Rough figures, taken from calculations and perturbed at random

{"formula": "bixbyite In2O3", "case": "Hf on In's site next to Hf on In's site", "xc": "approximate HSE06", "binding energy when E_F lies at mid-gap [eV]": -0.23}
{"formula": "diamond cubic Si", "sg": "Fd-3m", "case": "Na interstitial and the In_Si substitutional defect on neighbouring sites", "xc": "approximate HSE06", "fixed-charge binding energy (q = 0) [eV]": -0.09}
{"formula": "polar orthorhombic HfO2", "sg": "Pca21", "case": "vacancy of O next to a vacancy of O", "xc": "approximate HSE06", "binding energy (positive if they attract) (Fermi level at the host's own trapped hole's level) [eV]": -0.48}
{"formula": "α-Al2O3", "case": "substitutional Zr on the Al site adjacent to Si at a site normally held by Al", "xc": "approximate HSE06", "binding energy for E_F pinned at the valence band's top [eV]": -0.7}
{"formula": "α-quartz SiO2", "case": "Hf in place of one Si atom beside Ga in place of one Si atom", "xc": "approximate HSE06", "remark": "Ga_Si–Hf_Si(0) has rearranged away from the named sites", "binding energy of the 0 complex [eV]": 0.16}
{"formula": "α-GaN", "case": "Sn occupying one Ga site with one Ca atom in place of a host Ga atom as its nearest neighbour", "xc": "approximate HSE06", "neutral complex dissociation energy [eV]": 2.93}
{"formula": "monoclinic ZrO2", "case": "strontium at a zirconium site beside nitrogen replacing an oxygen atom", "xc": "approximate HSE06", "association energy for N_O(+4) + Sr_Zr(-1) → N_O–Sr_Zr(+3) [eV]": 2.54}
{"formula": "HfZrO4", "sg": "Pc", "case": "La on Zr's site next to Y on Hf's site, an ordered alloy", "xc": "approximate HSE06", "neutral complex dissociation energy [eV]": 0.3}